# Neural-network predictions for known or invented materials

With ML-HSE06+SOC, we obtain for a Si$_{1-x}$Ge$_x$ (x = 0.96875)/In$_{0.6875}$Al$_{0.125}$Ga$_{0.1875}$As heterostructure grown on InSb(001) (remark: this method failed a lab check) an E$_c$(In$_{0.6875}$Al$_{0.125}$Ga$_{0.1875}$As) - E$_c$(Si$_{0.03125}$Ge$_{0.96875}$) of 0.31 eV.

Calculations on a (1 1 0)-oriented Si$_5$O$_4$ surface (I4/m) with ML-r2SCAN yield a ΔE_O* (r2SCAN) of -1.30 eV.

With ML-HSE06, we obtain for Li$_7$Mg$_8$CdOF$_{23}$ (P1) a predicted band gap of 5.48 eV.

Calculations on Ba$_8$SbCr$_7$F$_{40}$ (P1) with ML-r2SCAN+U yield a G of 23.4 GPa.

With ML-r2SCAN+rVV10 with HSE06 band edges, we obtain for cubic GaAs(110)/orthorhombic LaGaO$_3$(001) an E$_v$(GaAs) - E$_v$(LaGaO$_3$) of 3.77 eV.

With ML-r2SCAN, we obtain for the (111) surface of TiFeRhSi (F-43m) a surface energy per unit area of 2.26 J/m2.

With ML-r2SCAN, we obtain for Cs$_2$Mg$_3$H$_8$ (Cmmm) a G of 18.0 GPa.

Calculations on Be2SeTe (I-42d) with ML-r2SCAN (remark: without LO-TO splitting) yield a highest optical phonon frequency at Γ of 563 cm^-1.

With ML-r2SCAN, we obtain for a (01$\bar{1}$2)-oriented HfGaSi surface (R$\bar{3}$m) a surface energy per unit area of 1.23 J/m2.

With ML-r2SCAN on a learned potential's paths, we obtain for Sr hopping between interstitial positions in Sr$_2$Cu$_3$O$_5$ (Cmmm) (ion charge: 2, path: the easiest) an activation barrier for hopping of 1.69 eV.

Calculations on MnZnP$_7$ (P1) with ML-r2SCAN yield a K$_0$ of 110 GPa.

Calculations on MgLu$_2$O$_4$ (Pnma) with ML-r2SCAN yield a mean linear CTE at 300 K of 9.0 ×10⁻⁶ K⁻¹.